A fitted model's guesses for known or invented materials.

ML-r²SCAN with HSE06 band edges gives interstitial Y in YScO3 (R-3) (in the growth that favours it most) (remark: further charges may be stable) an E_form (E_F at midgap) of -0.18 eV.
ML-r²SCAN+rVV10 gives C12H32CuF2N4O4 (P-1) a K_0 of 15.8 GPa.
ML-r²SCAN+rVV10 with HSE06 band edges gives delafossite-type CuAlO2(01−12) covered by La(001) a barrier height Φ_Bn of 1.24 eV.
ML-HSE06, on the structure from r²SCAN+U gives orthorhombic RaGd2O4 (radium gadolinium oxide) (Pnma) an optical dielectric constant of 3.98.